Machine-learning estimates, not calculations

Calculations on O on C's site next to Sn on Si's site in zinc-blende SiC with ML-HSE06 yield a binding energy (positive if they attract) (O_C(+1) + Sn_Si(0) → O_C–Sn_Si(+1)) of 0.63 eV.
Calculations on the nearest-neighbour configuration of substitutional Si on the Hf site and As occupying one Hf site in polar orthorhombic HfO2 with ML-predicted HSE06 yield a binding energy (attraction positive) for As_Hf(-3) + Si_Hf(-2) → As_Hf–Si_Hf(-5) of 0.07 eV.
Calculations on Ca on the Si sublattice immediately neighbouring Be substituting for Si in α-quartz SiO2 with ML-estimated HSE06 yield a charge-conserving binding energy for Be_Si(-1) + Ca_Si(0) → Be_Si–Ca_Si(-1) of 2.69 eV.